Approximate values: calculated results with some random noise added.

For S on O's site next to interstitial O in monoclinic HfO2 (P21/c) (remark: S_O–O_i(+4) has rearranged away from the named sites; S_O–O_i(+2) has rearranged away from the named sites), approximate DFT (r2SCAN) gives the (4+/2+) transition level above the valence band as 0.79 eV.
With approximate DFT (r2SCAN), the (0/2-) transition level above the valence band for a defect pair of an yttrium-for-zirconium substitution and interstitial hydrogen in zircon (ZrSiO4) is 4.24 eV.
Within approximate PBE0, the (0/2-) transition level above the valence band for a defect pair of a nitrogen-for-oxygen substitution and interstitial sodium in alpha-quartz silicon dioxide (#154) (remark: the host may rearrange around N_O–Na_i(-2); some electrons of N_O–Na_i(-2) may be the host's own) comes to about 7.35 eV.
Checked the approximate hybrid DFT (HSE06) (6+/5+) transition level above the valence band for a defect pair of a nitrogen-for-oxygen substitution and interstitial copper in monoclinic hafnium dioxide (remark: the host may rearrange around N_O–Cu_i(+6); N_O–Cu_i(+6) may not be converged; N_O–Cu_i(+5) may not be converged) and got 0.74 eV.
Note on a defect pair of a carbon-for-aluminum substitution and a magnesium-for-aluminum substitution in alpha-aluminium oxide (#167) (remark: C_Al–Mg_Al(-4) has rearranged away from the named sites; the host may rearrange around C_Al–Mg_Al(-4); C_Al–Mg_Al(-4) may not be converged; C_Al–Mg_Al(-5) has rearranged away from the named sites; the host may rearrange around C_Al–Mg_Al(-5); some electrons of C_Al–Mg_Al(-5) may be the host's own; C_Al–Mg_Al(-5) may not be converged): (4-/5-) transition level above the valence band with approximate DFT (r2SCAN) is about 7.1 eV.
Here the (0/1-) acceptor level above the valence band for a defect pair of a substitutional gold dopant and a substitutional gallium dopant in diamond cubic silicon (#227) is given by approximate DFT (r2SCAN) as about 0.30 eV.
Q: What is the approximate PBE0 (0/2-) transition level above the valence band for a defect pair of a carbon-for-silicon substitution and a native oxygen interstitial in alpha-quartz silicon dioxide (remark: C_Si–O_i(-2) is lower with its parts further apart)? A: 5.24 eV.
Estimated (0/1-) acceptor level above the valence band for a defect pair of a nitrogen-for-oxygen substitution and a silicon antisite on the hafnium site in hafnon (hafnium orthosilicate) (approximate DFT (r2SCAN)): about 2.27 eV.
With exchange and correlation described by approximate hybrid DFT (HSE06), the (1+/0) donor level above the valence band for Al on Zr's site next to Mg on Zr's site in monoclinic ZrO2 (P21/c) (remark: the host may rearrange around Al_Zr–Mg_Zr(+1); the host may rearrange around Al_Zr–Mg_Zr(0)) is about -0.10 eV.
Property: (0/1-) acceptor level above the valence band; system: a vacancy of Ca next to interstitial F in CaF2 (Fm-3m); approximate PBE0 value: about 2.38 eV.
System: a defect pair of a magnesium-for-gallium substitution and a manganese-for-gallium substitution in wurtzite gallium(III) nitride (#186); functional: approximate hybrid DFT (HSE06); (1-/2-) double acceptor level above the valence band: about 2.3 eV.
For a vacant tungsten site in 2H-tungsten diselenide, the (2-/3-) triple acceptor level above the valence band at the approximate hybrid DFT (HSE06) level of theory is about 1.49 eV.
In the approximate DFT (r2SCAN) description of Si on Ge's site next to a vacancy of O in rutile GeO2 (P42/mnm), the (2+/0) transition level above the valence band is about 1.54 eV.
Property: (1-/2-) double acceptor level above the valence band; system: Zn on Si's site next to interstitial Ni in diamond cubic Si (Fd-3m) (remark: at or just beyond a band edge in HSE06); approximate DFT (r2SCAN) value: 0.80 eV.
